1. Ag6NiF8 (R-3, rhombohedral): ML-r²SCAN+U energy separation to the next conduction band of the same spin 2.3 eV
2. BaIn2F8 (C2/m, monoclinic): ML-r2SCAN infrared intensity sum 2691 km/mol
3. Y2PtAgZn4 (Amm2, orthorhombic): ML-r2SCAN predicted band gap with SOC 0.0 eV
4. Sr4ReBi2O9 (P-1, triclinic): ML-HSE06 birefringence δ 0.11
5. Ba2UInWO7 (P-1): ML-r²SCAN+U effective mass of holes in the c direction 2.9 m₀
6. NiSc2SnO6 (R3, rhombohedral): ML-r2SCAN amorphous limit of the lattice thermal conductivity 1.7 W/(m·K)
7. RaPd4Al2 (P42/mnm, tetragonal): ML-r2SCAN imaginary part of the interband dielectric function at 0.75 eV 39
8. W2RhAg5 (Amm2, orthorhombic): ML-r2SCAN imaginary part of the interband dielectric function at 0.5 eV 73
9. Zn4Cu3NiGe4 (P21/m): ML-r2SCAN predicted band gap with SOC 0.0 eV
10. GaSnTaO6 (P21/c, monoclinic): ML-r²SCAN + spin-orbit coupling energy separation of the spin-split valence bands 0.0 meV
11. CsLiMgS2 (Cmme, orthorhombic): ML-r²SCAN + spin-orbit coupling energy separation of the spin-split valence bands 0.0 meV
12. CuCo4Ni (F-43m, cubic): ML-r2SCAN real part of the dielectric constant at a wavelength of 633 nm -10
13. Hg2SnP2Se (I-4m2, tetragonal): ML-r2SCAN universal anisotropy index A^U 0.9
14. Mg5As2O2 (P4/nmm, tetragonal): ML-r²SCAN+rVV10 shifted to the HSE06 gap coefficient of direct absorption for 589 nm light 0 per μm
15. La2IrMn3Al4 (P-4m2, tetragonal): ML-r2SCAN plasmonic figure of merit −ε′/ε″ at 633 nm 0.1
16. nickel metasilicate (NiSiO3) (C2/c, monoclinic), at 300 K: ML-r²SCAN+U percentage contribution of four-phonon processes to the scattering of heat-carrying phonons 10
17. Ti5Nb10Ni12Pt2 (C2/m, monoclinic): ML-r2SCAN crystal density 9 g/cm³
18. NbVHg2S8 (C2/m, monoclinic): ML-r²SCAN+rVV10 unscreened Drude plasma energy 1.2 eV
19. La8IrGa2 (C2/m): ML-r2SCAN longitudinal sound velocity vL 2.9 km/s
20. Sr3Ca24Sc4TiCu5 (P1): ML-r2SCAN (remark: probably metallic, and in good metals electrons carry most of the heat) amorphous limit of the lattice thermal conductivity 0.44 W/(m·K)
21. PrZnAl (P63/mmc, hexagonal): ML-r2SCAN plasmonic figure of merit −ε′/ε″ at 633 nm 0.1
22. CsRbNi2PtSe4 (Fmmm, orthorhombic): ML-r²SCAN shifted to the HSE06 gap refractive index at 589 nm 3.2
23. CaRhAl4 (Cmcm): ML-r2SCAN reflectance (λ = 633 nm) 63 %
24. Li2Sr2Zn2SiSSe2 (P-3m1): ML-DD-r²SCANH with spin-orbit coupling DD-r2SCANH minimum direct gap minus fundamental gap 0.56 eV